Rough figures, taken from calculations and perturbed at random

Within approximate r2SCAN, Cl on interstitial sites, q = -1 in Si2N2O (orthorhombic) is found to have a hopping barrier for long-range diffusion (along [0 0 1]) of 0.04 eV.
Within approximate r2SCAN, H in interstitial configuration, q = -1 in hafnon, HfSiO4 is found to have a hopping barrier for long-range diffusion (in all three dimensions) of 0.69 eV.
Interstitially diffusing Mg [+2] in Ga2O3 (β-phase) was studied in approximate r2SCAN, where its migration barrier (along [0 1 0]) equals 0.73 eV.
Diffusing Mo interstitials [0] in GaAs [F-43m] (zinc-blende) was studied in approximate r2SCAN (remark: If the spin changes on the way, to 4 unpaired electrons, the barrier in r2SCAN could be as low as 1.26 eV; If the spin changes on the way, to 4 unpaired electrons, the barrier in HSE06 could be as low as 1.27 eV; If the spin changes on the way, to 2 unpaired electrons, the barrier in r2SCAN in the smaller cell could be as low as 1.69 eV), where its hopping barrier for long-range diffusion (in all three dimensions) equals 1.89 eV.
Substitutional Ta on the Sn sublattice diffusing with a Sn vacancy, q = -3 in SnO2 [P42/mnm] (rutile) was studied in approximate r2SCAN, where its kinetic barrier to long-range diffusion (along [0 0 1]) equals 3.57 eV.
Within approximate r2SCAN, Cl on O moving with a neighbouring V_O [+1] in Al2O3 (θ-phase) (remark: At the highest saddle the closed shell isn't the lowest electronic state) is found to have an activation energy for migration (along [0 1 0]) of 4.75 eV.
Ge in interstitial configuration [+4] in ZrO2 [P21/c] (monoclinic) was studied in approximate r2SCAN, where its migration barrier (within the (1 0 0) plane) equals 2.99 eV.
Within approximate r2SCAN, interstitial Hf atoms, q = +1 in AlAs [F-43m] (zinc-blende, unpaired electrons: 3) (remark: If the spin changes on the way, to 1 unpaired electrons, the barrier in r2SCAN could be as low as 1.39 eV) is found to have a migration barrier (in all three dimensions) of 2.01 eV.
The interstitial Mn atom, q = 0 in bulk 2H-WS2 (unpaired electrons: 3) was studied in approximate HSE06 (remark: In r2SCAN, at the highest saddle, 1.0 electrons are in levels that lie above the host's conduction edge or under 0.15 eV below it, so they may be the host's, and the defect may not hold this charge there), where its long-range migration barrier (within the (0 0 1) plane) equals 0.23 eV.
Within approximate r2SCAN, H migration by the interstitial mechanism in Ge [Fd-3m] (diamond-cubic, charge -1) is found to have an energy barrier for diffusion (excluding formation) (in all three dimensions) of 0.63 eV.
Mg substituting Sc and migrating via a Sc vacancy carrying total charge -4 in Sc2O3 [Ia-3] (bixbyite) was studied in approximate r2SCAN (remark: The guest and the vacancy have formal charges of one sign, so they may repel, and be kept together only by the definition), where its energy barrier for diffusion (excluding formation) (in all three dimensions) equals 2.36 eV.
Within approximate r2SCAN, the -4 state of Zr_Ti bound to a nearest-neighbour Ti vacancy in anatase TiO2 (remark: The r2SCAN search in 96 sites also met a path whose top is at only about 2.0 eV) is found to have a migration barrier (in all three dimensions) of 2.78 eV.
Within approximate r2SCAN, diffusing F interstitials carrying total charge -1 in Y2O3 [Ia-3] (bixbyite) is found to have a hopping barrier for long-range diffusion (in all three dimensions) of 2.33 eV.
Interstitially diffusing La in the +3 charge state in YF3 (orthorhombic) was studied in approximate HSE06 (remark: In r2SCAN a form with the displaced host atom further from the guest, or the host further rearranged, lies up to 0.4 eV below the lowest compact form), where its migration barrier (within the (1 0 0) plane) equals 2.21 eV.
Within approximate HSE06, diffusing Mn interstitials in charge state 0 in polar orthorhombic HfO2 (unpaired electrons: 1) (remark: If the spin changes on the way, to 3 unpaired electrons, the barrier in r2SCAN could be as low as 1.61 eV; If the spin changes on the way, to 3 unpaired electrons, the barrier in HSE06 could be as low as 1.47 eV) is found to have a long-range migration barrier (along [0 0 1]) of 2.2 eV.
Within approximate r2SCAN, O(i), q = 0 in SiGe [F-43m] (ordered zinc-blende) (remark: The final single points moved r2SCAN's barrier by -0.16 eV, so it depends on the k-points, or on which electronic state a run finds) is found to have a migration enthalpy (in all three dimensions) of 2.06 eV.
Within approximate HSE06, Sb(i) with charge +3 in GeO2 [P42/mnm] (rutile) is found to have a hopping barrier for long-range diffusion (in all three dimensions) of 2.29 eV.
Mg_Nb bound to a nearest-neighbour Nb vacancy in Nb [Im-3m] (bcc) was studied in approximate r2SCAN, where its hopping barrier for long-range diffusion (in all three dimensions) equals 0.57 eV.
Within approximate HSE06, Ta_int [+2] in BN [P63/mmc] (hexagonal, unpaired electrons: 3) is found to have a migration barrier (within the (0 0 1) plane) of 1.49 eV.
Within approximate HSE06, the Br interstitial in the -1 charge state in CaF2 (fluorite-type) is found to have a hopping barrier for long-range diffusion (within the (1 1 1) plane) of 0.1 eV.
N_Si–V_Si pair, q = +1 in SiC [P63mc] (4H) was studied in approximate HSE06 (remark: In r2SCAN a form with the empty site further from the guest, or the host further rearranged, lies up to 0.9 eV below the lowest compact form; In r2SCAN the search met a form with two or more host atoms on other elements' sites, 7.3 eV under the path's top; The program warned of excitonic_instability at the lowest form or on the highest hop, so an electronic state may not be the lowest; At the highest saddle the closed shell isn't the lowest electronic state), where its activation energy for migration (within the (0 0 1) plane) equals 7.52 eV.
Within approximate HSE06, Pt_i in the 0 charge state in BeO (wurtzite) is found to have an activation energy for migration (within the (0 0 1) plane) of 0.71 eV.
Within approximate r2SCAN, F migration by the vacancy mechanism in ZrSiO4 [I41/amd] (zircon-type, on O's site, paired with a vacancy of O, charge +3) (remark: The r2SCAN search in 324 sites also met a path whose top is at only about 2.3 eV) is found to have a migration energy (in all three dimensions) of 3.04 eV.
Within approximate r2SCAN, Zn in interstitial configuration in the 0 charge state in hexagonal La2O3 is found to have a hopping barrier for long-range diffusion (within the (0 0 1) plane) of 0.89 eV.